Estimates only: a machine-learned model predicted what each named method would give, and no value below is a calculation or measurement. Some random noise has been added.

Evaluating the overall cluster binding energy (all species neutral, positive when more stable than the fully separated parts) for a vacancy decorated with two Sn and two Bi on adjacent substitutional sites in germanium with ML-predicted HSE06 gives about 3.8 eV.
Note on the SrSi/SiGe(110) heterointerface hosting substitutional Sn (remark: an idealized interface): bulk-to-interface segregation energy with ML-predicted r2SCAN is -0.6 eV.
Going by ML-predicted r2SCAN+rVV10, the relaxed separation work for a film of W(110) on molybdenum disilicide-type WSi2(101) with C at an areal density of 13.0 nm^-2 at the interface (remark: this method has passed no lab check, and failed one on pairs that react) should be 2.9 J/m².
Q: What is the ML-predicted r2SCAN segregation energy (negative when the best interface site is more stable than a site inside the semiconductor) for a single Be atom replacing Ge at the interface of Sb on Ge(001) (remark: an idealized interface)? A: -1.3 eV.
